Machine-learning estimates, not calculations

Task: estimate the estimated r2SCAN+rVV10 result for rhombohedral NaNO3 (10-11) covered by trigonal Ba5Nb4O15 (0001).
Answer: work of separation 0.6 J m⁻²

Task: estimate the estimated r2SCAN+rVV10 result for hexagonal WS2 (0001) covered by hexagonal Er (10-11) (remark: this method failed a lab check: work of separation).
Answer: work of separation 1.6 J m⁻²

Task: estimate the estimated r2SCAN+rVV10 result for cubic Au (111) covered by orthorhombic TiGe2 (010).
Answer: work of separation 2.4 J m⁻²

Task: estimate the estimated r2SCAN+rVV10 result for P63/mmc V2AlC(0001) on Fd-3m PrMg2(111).
Answer: work of separation 2.8 J m⁻²

Task: estimate the estimated r2SCAN+rVV10 result for orthorhombic Ca2SnO4 (010) covered by orthorhombic ZrPtGe (001) (remark: this method failed a lab check: work of separation).
Answer: work of separation 1.9 J m⁻²

Q: What does estimated r2SCAN+rVV10 give for hexagonal La10Si8O3 (10-10) covered by monoclinic NbTe2 (10-1)?
A: The work of separation is 1.1 J m⁻².

Q: What does estimated r2SCAN+rVV10 give for Ta-terminated TaB2 (0001) with an Al3Sc (111) overlayer (remark: this method has passed no lab check, and failed one on pairs that react)?
A: The work of separation is 4 J m⁻².

Task: estimate the estimated r2SCAN+rVV10 result for TiO2 (100) [P4_2/mnm] covered by hexagonal Mg (10-11) (remark: this method failed a lab check: work of separation).
Answer: work of separation 1.4 J m⁻²

Task: estimate the estimated r2SCAN+rVV10 result for monoclinic MoTe2 (001) covered by cubic TiTc (100).
Answer: work of separation 2.1 J m⁻²

Q: What does estimated r2SCAN+rVV10 give for hexagonal Tc (10-10) covered by cubic RuAl (100)?
A: The work of separation is 5.3 J m⁻².

Q: What does estimated r2SCAN+rVV10 give for tetragonal Hf3Ge2 (100) covered by hexagonal AuSn (10-10)?
A: The work of separation is 2.6 J m⁻².

Q: What does estimated r2SCAN+rVV10 give for Nb-terminated Nb2AlC (0001) with a La (111) overlayer (remark: this method has passed no lab check, and failed one on pairs that react)?
A: The work of separation is 3.1 J m⁻².

Task: estimate the estimated r2SCAN+rVV10 result for hexagonal Ho (10-11) covered by cubic Nb (111).
Answer: work of separation 3.3 J m⁻²

Q: What does estimated r2SCAN+rVV10 give for tetragonal Sr2ZnN2 (001) covered by tetragonal ZnAl2Se4 (001)?
A: The work of separation is 1.5 J m⁻².

Q: What does estimated r2SCAN+rVV10 give for orthorhombic Bi2Al4O9 (001) covered by cubic BaMoO3 (100) (remark: this method failed a lab check: work of separation)?
A: The work of separation is 1.1 J m⁻².

Q: What does estimated r2SCAN+rVV10 give for orthorhombic Bi2O2S (110) covered by cubic Co (100) (remark: this method failed a lab check: work of separation)?
A: The work of separation is 1.3 J m⁻².

Q: What does estimated r2SCAN+rVV10 give for tetragonal CuAu (110) covered by hexagonal NiSb (10-10)?
A: The work of separation is 1.8 J m⁻².

Task: estimate the estimated r2SCAN+rVV10 result for cubic Cu (111) covered by tetragonal CuAl2 (211).
Answer: work of separation 2.9 J m⁻²

Q: What does estimated r2SCAN+rVV10 give for hexagonal SrCuAs (10-10) covered by cubic Au (110) (remark: this method failed a lab check: work of separation)?
A: The work of separation is 1.9 J m⁻².

Task: estimate the estimated r2SCAN+rVV10 result for cubic HfIr3 (100) covered by cubic NbC (100).
Answer: work of separation 3.8 J m⁻²

Q: What does estimated r2SCAN+rVV10 give for P6/mmm AlB2(0001) on P42/mmc PtS(112) (remark: this method failed a lab check: work of separation)?
A: The work of separation is 2.6 J m⁻².

Q: What does estimated r2SCAN+rVV10 give for hexagonal TaGe2 (10-10) covered by cubic PrMg (110)?
A: The work of separation is 2.7 J m⁻².

Task: estimate the estimated r2SCAN+rVV10 result for cubic RbI (110) covered by cubic HfRu (110) (remark: this method failed a lab check: work of separation).
Answer: work of separation 0.5 J m⁻²

Q: What does estimated r2SCAN+rVV10 give for cubic YPd3 (100) covered by tetragonal NbIr (101)?
A: The work of separation is 3.8 J m⁻².